Wherever a method is named below, the value is a machine-learned estimate of what it would give, not a calculation or measurement. Some random noise has been added.

The ML-predicted HSE functional places the interstitial binding energy (relative to the existing neutral cluster and a distant neutral interstitial, positive if bound) for the defect in diamond cubic Si (Fd-3m) made by adding one silver atom in an interstitial position to a complex of one vacancy and three As on adjoining lattice sites at 3.71 eV.
Within the ML-predicted HSE approximation, the incremental binding energy (separate cluster and interstitial minus the combined complex, all neutral) for the vacancy-centred Sb2V cluster in Si-I with an interstitial hydrogen atom attached takes the value 2.7 eV.
The binding energy (positive if they attract) (between neutral defects) obtained with ML-predicted HSE for Co on Si's site next to interstitial C in diamond cubic Si (Fd-3m) is about 1.9 eV.
For a system consisting of diamond cubic elemental silicon containing the Cl_i defect attached to a vacancy whose nearest neighbours include four In, the ML-predicted HSE attachment energy (one extra neutral interstitial joining a neutral cluster, positive if bound) is about 4.0 eV.
This section concerns the complex formed when the vanadium interstitial joins a vacancy with three In on neighbouring lattice sites in Ge, whose capture energy (drop in energy on adding one neutral interstitial to the neutral cluster) in ML-predicted HSE is 2.2 eV.
Using ML-predicted HSE, we find that the binding energy of the complex for neutral defects (positive means attraction) for $\mathrm{Li_{i}}$-$\mathrm{Mn_{Ge}}$ in zinc-blende Si$_{0.5}$Ge$_{0.5}$ (an ordered alloy) is about 1.72 eV.
Estimated E<sub>bind</sub> for neutral defects (energy released on pairing) for the oxygen-palladium pair (O<sub>Si</sub>–Pd<sub>i</sub>) in zinc-blende Si<sub>0.5</sub>Ge<sub>0.5</sub> (an ordered alloy) (ML-predicted HSE): 1.5 eV.
The ML-predicted HSE result for the binding energy (positive if they attract) (between neutral defects) of interstitial Cu next to interstitial Nb in zinc-blende SiGe (F-43m, an ordered alloy) is 1.3 eV.
The interstitial trapping energy (energy before capture minus energy after, neutral charge states throughout) that ML-predicted HSE assigns to the vacancy-dopant cluster BiV in diamond-cubic Ge (Fd-3m) after capturing an interstitial hydrogen atom is 1.74 eV.
We consider the iron–aluminum complex (Fe_i–Al_i) in diamond-cubic germanium, for which the ML-predicted HSE binding energy for neutral pair from neutral constituents (positive if bound) is 2.1 eV.
The E_bind for neutral defects (energy released on pairing) for Au on Si's site next to interstitial Co in zinc-blende SiGe (F-43m, an ordered alloy), according to ML-predicted HSE, is 1.4 eV.
What does ML-predicted HSE give for the total binding energy of the vacancy-dopant cluster BGa2V in diamond cubic silicon (Fd-3m, #227) (remark: all defects neutral)? 3.3 eV.
Turning to F on Ge's site next to Se on Ge's site in zinc-blende SiGe (F-43m, an ordered alloy), the ML-predicted HSE complex binding energy for neutral pair from neutral constituents (positive if bound) amounts to 1.50 eV.
The table lists the ML-predicted HSE capture energy (drop in energy on adding one neutral interstitial to the neutral cluster) for a single iron interstitial held at a dopant-vacancy complex of composition C3V in α-germanium as 3.9 eV.
Question: For the Si2SeV cluster in diamond-cubic Ge (Fd-3m) (remark: all defects neutral), what is the total binding energy in ML-predicted HSE? Answer: about 2.75 eV.
With ML-predicted HSE, the binding energy of the complex (> 0 is attractive) for neutral defects for the O_i-Cl_i associate in Si-I is about 0.6 eV.
Going by ML-predicted HSE, the total neutral-cluster binding energy for a vacancy with one In and three Sb on neighbouring lattice sites in diamond-cubic Ge (Fd-3m) should be about 5.5 eV.
